Machine-learning estimates for known or invented materials (not simulated directly):

ML-r2SCAN meta-GGA gives the LaSi/4H-SiC(0001) metal-semiconductor junction a specific interfacial energy of 1.82 J/m².
ML-r2SCAN meta-GGA predicts that a dilute Ga impurity in Cu has an enthalpy of dissolution of the solute from its elemental form of -0.45 eV.
ML-r2SCAN+rVV10 gives As1 Cu2 Te3(001) (C2/m, No. 12) a work function Φ of 5.00 eV.
ML-r2SCAN meta-GGA gives F6 Pt1 Sr1 (R3̄, No. 148) a hole effective mass m_h* of 9.5 m_e.
ML-r2SCAN+U and HSE06 predicts that FrLi3CoMoO7 (P212121) has a total (electronic + ionic) dielectric constant of 8.0.
an ML model of a dielectric-dependent hybrid + SOC gives the KNbO₃/Ba₀.₅Ca₀.₅TiO₃ heterojunction on a (001) AgNbO₃ substrate (remark: this method failed a lab check) a band offset CBM(second layer) − CBM(first layer) of 0.65 eV.
ML-r2SCAN with HSE06 band edges gives a native oxygen interstitial in Ge2 Nd2 O7 (C2/m, No. 12) (under the most favorable growth conditions for the defect) (remark: further charges may be stable) a defect formation energy at mid-gap of 1.76 eV.
ML-r2SCAN+rVV10 gives Cs4Zr6CBr18 (C2/m) a G-modulus of 10.7 GPa.